Surrogate-model predictions

ML-HSE06 run on zinc-blende GaAs, fluorine replacing an arsenic atom paired with nitrogen substituting for arsenic (remark: shallow levels aren't counted) finished: thermodynamic charge transition level (+1/0) from the valence band = 0.67 eV
ML-predicted HSE06 run on hafnon (HfSiO4), complex of magnesium substituting for silicon and a carbon interstitial finished: neutral binding energy = 6.13 eV
ML-predicted HSE06 run on rutile TiO2, complex of phosphorus at the oxygen position and an interstitial vanadium atom (remark: shallow levels aren't counted) finished: (4+/2+) charge transition level above the VBM = 1.93 eV
estimated HSE06 run on Si-I, nearest-neighbor pair of an extra, interstitial Ni atom and substitutional Au on the Si sublattice finished: pair binding energy (Au_Si(+1) + Ni_i(0) → Au_Si–Ni_i(+1)) = 0.64 eV
estimated HSE06 run on monoclinic HfO2, N at an interstitial site and one N atom in an interstitial position side by side finished: fixed-charge binding energy (q = +4) = -0.1 eV
surrogate HSE06 run on c-In2O3, S at a site normally held by O in the first coordination shell of H at an interstitial site finished: charge-neutral pair binding energy = 0.15 eV
surrogate HSE06 run on HfZrO4 (Pc), interstitial Be beside substitutional Ti on the Hf sublattice, an ordered alloy finished: binding energy with the Fermi level at the conduction band's bottom = -0.1 eV
ML-r2SCAN run on ZrO2 (P42/nmc), interstitial Ge atoms, q = +2, tetragonal finished: kinetic barrier to long-range diffusion = 1.82 eV
ML-predicted r2SCAN run on SnO2 (P42/mnm), Pt interstitial [+4], rutile finished: migration enthalpy = 1.46 eV
ML-estimated r2SCAN run on LaAlO3 (R-3c), Zr in interstitial configuration carrying total charge +4, rhombohedral finished: activation energy for migration = 2.31 eV
surrogate HSE06 run on β-Ga2O3, As_Ga substitutional defect and a vacancy on the Ga sublattice on neighbouring sites (remark: shallow levels aren't counted) finished: transition level above valence band (+2/+1) = 0.72 eV
estimated HSE06 run on cubic diamond (C), nearest-neighbor pair of a N atom at an interstitial site and Al substituting for C finished: binding energy when E_F lies at mid-gap = 1.23 eV
ML-predicted HSE06 run on θ-Al2O3, Be_Al-N_i pair finished: binding energy (positive if they attract) (between neutral defects) = 2.67 eV
ML-predicted HSE06 run on wurtzite AlN, Mg on Al's site next to interstitial Be (remark: shallow levels aren't counted) finished: depth of the +1/-1 level below the CBM = 1.09 eV
ML-estimated HSE06 run on sphalerite ZnSe, Ga-on-Se substitution next to C on the Se sublattice finished: binding energy of the pair in charge state +1 = 1.8 eV
surrogate HSE06 run on wurtzite ZnO, substitutional Al on the Zn sublattice paired with substitutional Re on the Zn sublattice (remark: shallow levels aren't counted) finished: location of ε(+3/+2) above the valence band edge = 1.53 eV